Crystal; Functional; Valence offset (film less substrate) [eV]
I-42d CuPN2(101) on F-43m GaP(110); ML-r²SCAN+rVV10 with HSE06 band edges; -0.5
orthorhombic CrSBr (001) on a cubic Si (111) substrate; ML-r²SCAN+rVV10 with HSE06 band edges; -1.0